These calculated values have been blurred a little, so none is exact.

Note on the complex formed by a Si-for-Al substitution and a N monovacancy in wurtzite aluminum nitride: metastable transition level below conduction band (-2/-3) with approximate hybrid DFT (HSE06) is 0.64 eV.
Result for the complex formed by a C-for-O substitution and a N-for-O substitution in ordered Hf₀.₅Zr₀.₅O₂ (Pc, ordered arrangement of the alloy atoms) (remark: a level of C_O–N_O may be missing), approximate hybrid DFT (HSE06) level, metastable transition level below conduction band (+4/+3): about 3.82 eV.
If approximate hybrid DFT (HSE06) is used for the complex formed by a B-for-Be substitution and an O monovacancy in wurtzite beryllium oxide (P6₃mc) (remark: B_Be–v_O can rearrange into a lower defect), the resulting metastable transition level below conduction band (0/-1) is 2.94 eV.
As for As on Si's site next to P on Si's site in 4H-SiC (P63mc), the metastable transition level below conduction band (+1/0) with approximate hybrid DFT (HSE06) comes out at 0.6 eV.
